Surrogate-model predictions

With estimated HSE06, we obtain for the La_B-H_i pair in h-BN an equilibrium binding energy at mid-gap of 2.18 eV.

With surrogate r2SCAN, we obtain for the +3 state of mobile interstitial Co in SiC (4H) a hopping barrier for long-range diffusion of 3.01 eV.

With ML-predicted r2SCAN, we obtain for Zr migration by the interstitial mechanism in Y3Al5O12 in Ia-3d (garnet, charge +2) an energy barrier for diffusion (excluding formation) of 1.26 eV.

Calculations on the Nb_Ti-Zn_Ti pair in rutile TiO2 in P42/mnm with ML-estimated HSE06 yield a binding energy of the pair in charge state +1 of 0.17 eV.

Calculations on Be on Zr's site next to Y on Zr's site in monoclinic ZrO2 with ML-predicted HSE06 yield a binding energy (positive if they attract) (Be_Zr(+1) + Y_Zr(-1) → Be_Zr–Y_Zr(0)) of 1.17 eV.

With ML-HSE06, we obtain for a nearest-neighbor pair of a potassium interstitial and a missing oxygen atom in α-quartz GeO2 in P3121 a complex binding energy for total charge +3 of -0.76 eV.

With ML-estimated HSE06, we obtain for the V_Zn-Be_i pair in wurtzite ZnO in P63mc a binding energy of the complex formed via v_Zn(-1) + Be_i(+2) → v_Zn–Be_i(+1) of 3.22 eV.

Calculations on Ti at a Ga site paired with a Na interstitial in β-Ga2O3 with ML-estimated HSE06 (remark: shallow levels aren't counted) yield an energy of the +2/+1 transition above the valence band top of 3.13 eV.